# Output of a DFT surrogate

film of AgCl(110) on InGaAs2(100) [zincblende (110)], coincidence cell 2 | ML-r²SCAN+rVV10 | shortest distance across: 2.44 Å
film of PdSi(011) on Ag(111) | ML-r²SCAN+rVV10 | shortest distance across: 2.44 Å
film of NiAl(110) on La2Zr2O7(110) | ML-r²SCAN+rVV10 | shortest distance across: 1.84 Å
P6/mmm SrPd5(0001) on I23 Bi12SiO20(110) | ML-r²SCAN+rVV10 | shortest distance across: 2.14 Å
film of RuAl(110) on ZrSe2(0001) | ML-r²SCAN+rVV10 | shortest distance across: 2.42 Å
Fm-3m Co2FeAl(100) on Cmcm Hf3AlN(001) | ML-r²SCAN+rVV10 | shortest distance across: 2.29 Å
film of PbBrF(001) on InAs(100) | ML-r²SCAN+rVV10 | shortest distance across: 3.12 Å
film of ZnGa2Te4(100) on Ta3I7(001) | ML-r²SCAN+rVV10 | shortest distance across: 3.63 Å